Learned estimates of DFT results for materials that may not exist:

When Ti3NbGe2 [#193] is calculated with ML-DFT-r2SCAN, the maximum phonon gap is 0 1/cm.